formula & space group & method & ρ [g/cc] \\
\hline
Mg3Ni3Sn4Ge2P12 & P21 & ML-r2SCAN+rVV10 & 4.22 \\
CaPtGe2O7 & Imma & ML-DFT (r2SCAN) & 6.83 \\
NaPtB4 & P-1 & ML-DFT (r2SCAN) & 6.53 \\
LuCdCl4 & I41cd & ML-DFT (r2SCAN) & 4.22 \\
LiY2Cr2MoO8 & P212121 & ML-r2SCAN+U & 5.37 \\
UPt4Au & F-43m & ML-DFT (r2SCAN) & 19.2 \\
Cu3Rh2RuO9 & R3m & ML-DFT (r2SCAN) & 6.95 \\
CeNiGa & P-62m & ML-DFT (r2SCAN) & 8.22 \\
La4AgPt3 & I4/mmm & ML-DFT (r2SCAN) & 10.1 \\
PtPoBr2 & P21/m & ML-r2SCAN+rVV10 & 8.22 \\
Ca5CdIn2Se9 & R-3m & ML-r2SCAN+rVV10 & 4.63 \\
Pr16ZrP15Pd & P4mm & ML-DFT (r2SCAN) & 5.62 \\
YCuSeS & P21/c & ML-DFT (r2SCAN) & 5.44 \\
AgS2 & P-3m1 & ML-r2SCAN+rVV10 & 4.78 \\
CsRbGeSiTe4 & P21/c & ML-r2SCAN+rVV10 & 4.39 \\
Mg6Hg7GaTe7S7 & R3 & ML-HSEsol & 5.75 \\